The numbers that follow are not calculations or measurements: all are machine-learned estimates of what the specified method would give. Some random noise has been added.

Estimated film-substrate work of separation (including relaxation, with the impurity remaining on the surface where it is more stable) for Ru(0001) on SrF2(110) (fluorite structure) with C at 0.33 monolayer coverage where the two meet (remark: not checked against measurements) (ML-estimated r2SCAN): about 0.3 J/m2.
In the ML-estimated r2SCAN description of P substituting for Ge at the interface between FeGe and Ge(110) (remark: an idealized interface), the segregation energy (best interface site versus semiconductor bulk, negative values favour pile-up) is about -1.5 eV.
For tetragonal SrTiO3 with the Mo_Ti substitutional defect sitting right next to the F interstitial, the binding energy (neutral pair relative to its separate neutral parts, positive if bound) at the ML-estimated HSE06 level of theory is 1.8 eV.
This section concerns an overlayer of Pb(111) on NaCl(001) (rock salt structure) with C at 1.25 monolayer coverage at the buried interface (remark: not checked against measurements), whose relaxed work of separation (impurity left on the energetically preferred surface) in ML-estimated r2SCAN is about 0.1 J/m².
Next is a single Co interstitial at the interface that Si(110) forms with NiSi2 (remark: an idealized interface), where ML-estimated r2SCAN puts the dopant segregation energy (best interface site relative to the semiconductor interior, negative if the interface is preferred) at about -1.3 eV.
